# Surrogate-model predictions for possibly hypothetical materials (not simulated directly)

ML-r2SCAN+rVV10 with HSE06 band edges predicts that I4/mmm Y2BiO2(001) on Pnma Sb2S3(100) (remark: this method failed a lab check) has an electron barrier of 0.57 eV.

ML-r2SCAN+rVV10 with HSE06 band edges gives TaIr3 (110)/LuNiSb (110) (remark: this method failed a lab check) an electron barrier of 0.29 eV.

ML-r2SCAN+rVV10 with HSE06 band edges predicts that LaMg2 (110)/CaTiO3 (100) (remark: this method failed a lab check) has an electron barrier of 0.13 eV.

ML-r2SCAN+rVV10 with HSE06 band edges predicts that I4/mmm Gd2BiO2(001) on Fm-3m SrF2(110) (remark: this method failed a lab check; 4f levels left out) has an electron barrier of 1.46 eV.

ML-r2SCAN+rVV10 with HSE06 band edges gives Pt2Ge3 (100)/GdGaO3 (110) (remark: this method failed a lab check; 4f levels left out) an electron barrier of 2.44 eV.

ML-r2SCAN+rVV10 with HSE06 band edges gives Fm-3m YSb(100) on I-42d AgInS2(110) (remark: this method failed a lab check) an electron barrier of 0.11 eV.

ML-r2SCAN+rVV10 with HSE06 band edges predicts that β-Co (111)/hexagonal CdS (10-10) (remark: this method failed a lab check) has an electron barrier of 0.27 eV.

ML-r2SCAN+rVV10 with HSE06 band edges predicts that PrCd (110)/AgAlTe2 (101) (remark: this method failed a lab check; 4f levels left out) has an electron barrier of 0.72 eV.